Predictions of a model fitted to DFT for materials that may not exist (not calculations).

glassy Ga12Ge30As15Se43 (at.%) / ML-r2SCAN+D3 (remark: a learned potential made the glass) / predicted gap without tail states: 1.49 eV
TaNb2(010) (space group Fmmm) / ML-r²SCAN / work function: 4.68 eV
rhombohedral BaTiO3(11-20)/BaNb2O6(010) stack / ML-r2SCAN+rVV10 with HSE06 band edges / valence offset (film less substrate): 0.42 eV
Ga2HfO5 (space group Cmcm) / ML-HSE06 / electronic permittivity: 3.65
single-layer MoSSe (Se side down)/Ir(100) interface / ML-r2SCAN+rVV10 with HSE06 band edges (remark: this method failed a lab check) / electron barrier: 1.01 eV
Pm-3m RuAl(100) on Pnma Nb2C(011) / ML-r2SCAN+rVV10 (remark: this method failed a lab check) / work of separation: 5.75 J/m²
GaAs/InAsP (P content 81.25%) heterostructure, strained to AlAs (001) / ML-HSE06 + spin-orbit coupling (remark: this method failed a lab check) / hole barrier from the first layer into the second: 0.16 eV
N13H16Ge (space group P-1) / ML-r2SCAN+rVV10 / mean electron mass: 4.5 m_e
single-layer Sb2Te3/ZrSiTe interface / ML-r2SCAN+rVV10 / unrelaxed work of separation: 0.28 J/m²
Ir3Mn/a-HfO2 gate stack / ML-r²SCAN (remark: a learned potential made the glass) / unrelaxed work of separation: 2.02 J/m²
C8H15I3HgN2 (space group Cc) / ML-r2SCAN+rVV10 / hole mass: 3.7 m_e
Y16AuGa15O48 (space group P-1) / ML-r²SCAN / static permittivity: 20.2
YSb(100) on ScS(100) / ML-r2SCAN+rVV10 (remark: this method failed a lab check) / work of separation: 0.91 J/m²
Hf3Sc3V6Mo8O39 (space group P-1) / ML-HSE06 / electronic permittivity: 6.24
In0.3125Al0.1875Ga0.5P/Sn on GaAs0.5625P0.4375(001) / ML-HSE06 + spin-orbit coupling (remark: this method failed a lab check) / electron barrier from the first layer into the second: -0.42 eV
Cu2MgCoSe4 (space group I-42m), Cu migration by the interstitial mechanism, charge: 1, path: the easiest / ML-HSE06 on a learned potential's paths / migration barrier: 0.22 eV